Values estimated by a neural network for known or invented materials:

compound; symmetry; functional; interband contribution to ε2 at 0.75 eV
La2NiIr4Al3; P-4m2; ML-r²SCAN; 43.1
Nb2NiP; P21/m, No. 11; ML-r²SCAN; 39.0
Co5Ir; Cmmm; ML-r²SCAN; 48.9
Hf2Re6Y; Cmcm, No. 63; ML-r²SCAN; 61
HfMgN; C2/m, No. 12; ML-r²SCAN; 24.0
Au3Ge4Sc; R-3m, No. 166; ML-r²SCAN; 57
AuHfIr2Sr; P4/nmm, No. 129; ML-r²SCAN; 25.1
Sc3Ti2Si3; P63/mcm; ML-r²SCAN; 27.9